Surrogate-model predictions

Q: What does estimated r2SCAN+rVV10 give for a palladium sulfide (101) (P4₂/m)/DyNiSb(110) (F-43m) junction?
A: The work of separation is 2.27 J/m².